{"compound": "GaNdSrO4", "space_group": "Pnma, No. 62", "method": "ML-HSE06 hybrid DFT", "electronic permittivity": 3.39}
{"compound": "ZnMg2P2", "space_group": "C2/m, No. 12", "system": "evaluated at temperature T = 300 K", "method": "ML-r2SCAN meta-GGA", "isotopically pure lattice thermal conductivity [W/(m K)]": 1.74}
{"compound": "CoFeN4O12", "space_group": "C2/c", "method": "ML-r2SCAN+U", "remark": "without LO-TO splitting", "highest zone-center phonon [cm-1]": 1556}
{"compound": "amorphous Te55Si33Zr12 oxide", "method": "ML-r2SCAN+rVV10", "remark": "a learned potential made the glass", "Young's modulus [GPa]": 54}
{"compound": "AlSiO3", "space_group": "P-31m", "system": "N on O's site", "method": "ML-HSE06 hybrid DFT", "remark": "further charges may be stable", "transition level above valence band (0/-1) [eV]": 2.24}
{"compound": "Cd(0001) on ZrO2-ended BaZrO3(001)", "method": "ML-r2SCAN+rVV10 with HSE06 band edges", "electron barrier [eV]": 1.56}
{"compound": "Ni(111) on VB(101)", "method": "ML-r2SCAN+rVV10", "remark": "this method failed a lab check", "work of separation [J/m²]": 4.60}
{"compound": "non-crystalline Si0.8B0.2O0.99N0.607", "method": "ML-r2SCAN+rVV10", "remark": "a learned potential made the glass", "Young's modulus [GPa]": 114}
{"compound": "C17H18N2OS", "space_group": "P-1", "method": "ML-r2SCAN+rVV10", "electron effective mass [m_e]": 6.1}
{"compound": "Sr3MgPt8", "space_group": "R3m", "system": "neutral Sr vacancy, Sr-rich", "method": "ML-r2SCAN meta-GGA", "formation energy [eV]": 2.45}
{"compound": "cubic TaC(100)/rhombohedral YOF(0001) contact", "method": "ML-r2SCAN+rVV10 with HSE06 band edges", "remark": "this method failed a lab check", "electron barrier [eV]": 1.95}
{"compound": "Se2O", "space_group": "P1, No. 1", "method": "ML-r2SCAN+rVV10", "electron effective mass [m_e]": 0.85}